## BL ReSeS
ML-r2SCAN+rVV10 results
remark: this method failed a lab check
work of separation: 0.333 J/m²

## BL MnPS4
ML-r2SCAN+rVV10 results
remark: this method failed a lab check
work of separation: 0.256 J/m²

## BL V3SiTe6
ML-r2SCAN+rVV10 results
remark: this method failed a lab check
work of separation: 0.336 J/m²

## BL TcC2N2S2
ML-r2SCAN+rVV10 results
remark: this method failed a lab check
work of separation: 0.234 J/m²